Surrogate-model predictions

Compound; Method; Remark; Interfacial cleavage energy [J/m2]
TiN(001)–NaF(001) interface; ML-r²SCAN+rVV10; this method failed a lab check: a work of adhesion's change between two substrates; 0.4